Estimates for ideal, clean interfaces

{"compound": "F-43m ZnSe (111)A/F-43m ZnS (111)B stack", "method": "ML-predicted r²SCAN+rVV10", "work of separation [J/m²]": 1.6}
{"compound": "Pm-3m TbMg (100)/P6/mmm YSi2 (10-10) stack", "method": "ML-predicted r²SCAN+rVV10", "work of separation [J/m²]": 2.7}
{"compound": "R-3m Bi4Se3 (0001)/P63/mmc Ti (10-10) stack", "method": "ML-predicted r²SCAN+rVV10", "work of separation [J/m²]": 3.3}
{"compound": "P6/mmm LaCu2 (0001)/I4/mmm TiAl3 (101) stack", "method": "ML-predicted r²SCAN+rVV10", "work of separation [J/m²]": 3.4}
{"compound": "Imm2 SrSi6N8(100) on P42/mnm MgTa2O6(100)", "method": "ML-predicted r²SCAN+rVV10", "work of separation [J/m²]": 2.5}
{"compound": "Pm-3m KZnF3 (100)/F-43m NbRuSb (100) stack", "method": "ML-predicted r²SCAN+rVV10", "work of separation [J/m²]": 1}
{"compound": "Al (001) bonded to rutile-type SiO2 (100)", "method": "ML-predicted r²SCAN+rVV10", "remark": "this method failed a lab check: a work of adhesion's change between two substrates", "work of separation [J/m²]": 0.4}
{"compound": "Pnma PdSi(011) on P63/mmc K3As(10-10)", "method": "ML-predicted r²SCAN+rVV10", "remark": "this method failed a lab check: work of separation", "work of separation [J/m²]": 1.2}
{"compound": "P-3m1 Co2AlSi2 (11-20)/Pm-3n V3Sn (100) stack", "method": "ML-predicted r²SCAN+rVV10", "work of separation [J/m²]": 3.5}
{"compound": "I-4 Zr3Te (110)/Fm-3m Al (100) stack", "method": "ML-predicted r²SCAN+rVV10", "work of separation [J/m²]": 3.5}
{"compound": "I4/mmm Ca4Bi2O (001)/P-6m2 GaSe (0001) stack", "method": "ML-predicted r²SCAN+rVV10", "work of separation [J/m²]": 0.3}
{"compound": "Cmcm TiSi2(001) on Pnma SrCaSi(100)", "method": "ML-predicted r²SCAN+rVV10", "remark": "this method failed a lab check: work of separation", "work of separation [J/m²]": 0.9}
{"compound": "Im-3m Na(110) on P213 CoSi(100)", "method": "ML-predicted r²SCAN+rVV10", "work of separation [J/m²]": 1.4}
{"compound": "Pm-3m VTc (100)/I4/mcm CoSn2 (100) stack", "method": "ML-predicted r²SCAN+rVV10", "work of separation [J/m²]": 3.3}
{"compound": "P63/mmc Al5C3N (0001)/Pnnm FeP2 (101) stack", "method": "ML-predicted r²SCAN+rVV10", "work of separation [J/m²]": 1.3}
{"compound": "Pnma TiSi (110)/I4/mmm Dy2O2Te (102) stack", "method": "ML-predicted r²SCAN+rVV10", "remark": "this method failed a lab check: work of separation", "work of separation [J/m²]": 1.3}
{"compound": "Pm-3m SrTiO3 (100)/P-4m2 AlGaAs2 (112) [zincblende (110)] stack", "method": "ML-predicted r²SCAN+rVV10", "work of separation [J/m²]": 0.9}
{"compound": "Pm-3m TbZn (110)/Pm-3m ScRh3 (111) stack", "method": "ML-predicted r²SCAN+rVV10", "work of separation [J/m²]": 3.4}
{"compound": "Cmcm YGe3 (010)/Cmc21 Ca3Ti2O7 (100) stack", "method": "ML-predicted r²SCAN+rVV10", "remark": "this method failed a lab check: work of separation", "work of separation [J/m²]": 2.2}
{"compound": "Pm-3m YbPd(111) on Pm-3m Pd3Sn(111)", "method": "ML-predicted r²SCAN+rVV10", "work of separation [J/m²]": 2.7}
{"compound": "Fm-3m NbC (100)/R-3m NaYS2 (10-11) stack", "method": "ML-predicted r²SCAN+rVV10", "remark": "this method failed a lab check: work of separation", "work of separation [J/m²]": 0.5}
{"compound": "I4mm BaSrTi2O6 (110) [perovskite (100)]/I41/a BaMoO4 (001) stack", "method": "ML-predicted r²SCAN+rVV10", "work of separation [J/m²]": 1.2}
{"compound": "Pm-3m HfRu (100)/Pm-3m LaZn (110) stack", "method": "ML-predicted r²SCAN+rVV10", "work of separation [J/m²]": 3.9}
{"compound": "Pm-3m Ti3InN (100)/I4/m Nb4N5 (100) stack", "method": "ML-predicted r²SCAN+rVV10", "work of separation [J/m²]": 3.7}
{"compound": "I4/mcm W5Si3(110) on Im-3m Ta(110)", "method": "ML-predicted r²SCAN+rVV10", "work of separation [J/m²]": 5}
{"compound": "Fddd TiSi2(001) on P-3m1 Mg3Sb2(0001)", "method": "ML-predicted r²SCAN+rVV10", "remark": "this method failed a lab check: work of separation", "work of separation [J/m²]": 1.6}
{"compound": "Al (111) bonded to LaGaO3 (100)", "method": "ML-predicted r²SCAN+rVV10", "remark": "this method failed a lab check: a work of adhesion's change between two substrates", "work of separation [J/m²]": 1.4}
{"compound": "TiAl (101) bonded to V2O5 (001)", "method": "ML-predicted r²SCAN+rVV10", "remark": "this method failed a lab check: a work of adhesion's change between two substrates", "work of separation [J/m²]": 3.1}
{"compound": "Pm-3m TmIn3(110) on Pbcn Mo2C(111)", "method": "ML-predicted r²SCAN+rVV10", "work of separation [J/m²]": 3.2}
{"compound": "P63/mmc WS2 (0001)/Pmmm KAuO2 (001) stack", "method": "ML-predicted r²SCAN+rVV10", "work of separation [J/m²]": 0.2}
{"compound": "Cmcm YGe(111) on Pm-3m ScAl3(110)", "method": "ML-predicted r²SCAN+rVV10", "work of separation [J/m²]": 1.8}
{"compound": "Bi (0001) bonded to SrMoO4 (001)", "method": "ML-predicted r²SCAN+rVV10", "remark": "this method failed a lab check: a work of adhesion's change between two substrates", "work of separation [J/m²]": 0.3}